compound; symmetry; system; method; remark; result
SrCrMoO6; C2; -; ML-r2SCAN+U; -; energy separation to the next valence band of the same spin 0.104 eV
YPt2; P-3m1; -; ML-DFT-r2SCAN; -; plasmonic quality factor −ε1/ε2 at 633 nm 0.02
Si13H11BrO2; P2_1; -; ML-r2SCAN + spin-orbit coupling; -; band gap Eg including spin-orbit coupling (r2SCAN) 2.20 eV
KNO3; R3m; -; ML-DFT-r2SCAN; -; maximum squared thickness-shear coupling factor 12.0 %
RbTlUCl6; P-31c; -; ML-r2SCAN+U+rVV10; -; vibrational free energy F_vib at T = 200 K -20.8 meV/atom
Cu2MgSiSe4; Pmn2_1; -; ML-r2SCAN shifted to the HSE06 gap; -; birefringence at a wavelength of 589 nm 0.127
BaCu(PO4)F; P2_12_12_1; 300 K; ML-DFT-r2SCAN; -; percent of lattice heat conduction due to interband phonon tunneling 19.7
ZrGa2 on GaP(001); -; -; ML-r2SCAN with HSE06 band edges; this method failed a lab check; p-SBH 1.26 eV
Be2HfCrC2N2; P6_3/mmc; -; ML-DFT-r2SCAN; -; magnitude of the spin polarization at the Fermi level 0.6 %
Ce2Ag2Zr; C2/c; -; ML-DFT-r2SCAN; -; elastic stiffness C66 22.5 GPa
Na2Sb2(C2O4)F6; C2/c; -; ML-r2SCAN shifted to the HSE06 gap; -; long-wavelength limit of the optical refractive index n∞ 1.65
BeMn2SiN4; I-42m; -; ML-DFT-r2SCAN; -; predicted smallest direct band-gap energy Eg,dir 0.54 eV
Zr2Nb2Ru; I4/mmm; -; ML-DFT-r2SCAN; -; elastic stiffness C13 110 GPa
Cd7Ga8SnP8S8; P1; -; ML-DFT-r2SCAN; -; band gap Eg neglecting spin-orbit coupling (r2SCAN) 1.12 eV
PbScO2F; Cmcm; -; ML-DFT-r2SCAN; -; E_coh with spin-orbit coupling 5.28 eV atom⁻¹
Pd5TlTe; P4/mmm; -; ML-DFT-r2SCAN; -; reflectance (λ = 450 nm) 55.3 %
Na3BiBa2O6; P-1; -; ML-DFT-r2SCAN; -; maximum phonon frequency 577 1/cm
BaTm2S4; Pmm2; -; ML-r2SCAN shifted to the HSE06 gap; -; E_onset (direct absorption, α = 1/μm) 3.30 eV
Mg11Ru; Immm; -; ML-DFT-r2SCAN; -; maximum Drude plasma frequency 4.63 eV
Ba2Pd4Ga3Ge; P-4m2; -; ML-DFT-r2SCAN; -; reflectance (λ = 650 nm) 69.8 %
LaSc5Rh3Au2; P6_3/m; -; ML-DFT-r2SCAN; -; elastic stiffness C13 75 GPa
InHgS3ClF14; P3m1; -; ML-DFT-r2SCAN; -; band gap Eg neglecting spin-orbit coupling (r2SCAN) 3.36 eV
Na5AgAs2; R-3m; -; ML-r2SCAN+rVV10 shifted to the HSE06 gap; -; birefringence at a wavelength of 589 nm 1.37
Ca4TiPt2; I4/mmm; -; ML-DFT-r2SCAN; -; D(EF) 0.61 per eV per atom
Pt3AuGa2; Ibam; -; ML-DFT-r2SCAN; -; rms electron group velocity at EF 7.32 ×10⁵ m/s
MgGaRhRu; F-43m; -; ML-DFT-r2SCAN; -; volume-normalized absorption cross section of a small nanosphere in water (400–700 nm) 20.9 μm²/μm³
Tl3GaSb4; P-43m; -; ML-DFT-r2SCAN; -; lowest plasmon excitation energy 12.2 eV
ZnCrO; P4mm; -; ML-DFT-r2SCAN; -; maximum local moment m_max 2.91 μB
CaAlZn8InFeC4; P-1; -; ML-DFT-r2SCAN; -; light transmittance τv of a 10 nm layer 21.5 %
Ag2Ni2B12O21; C2/c; -; ML-r2SCAN+U shifted to the HSE06 gap; -; real refractive index (589 nm) 1.70
W4Mo5La6S36; P3; -; ML-HSE06+D3; -; predicted smallest direct band-gap energy Eg,dir 1.91 eV
MnCuAu4; P4/mmm; -; ML-DFT-r2SCAN; -; light transmittance τv of a 10 nm layer 37.2 %